Surrogate-model predictions

[ML-predicted r2SCAN+rVV10] ScGe(001) (Cmcm) on a Mo(110) (Im-3m) substrate: work of separation = 3.38 J/m²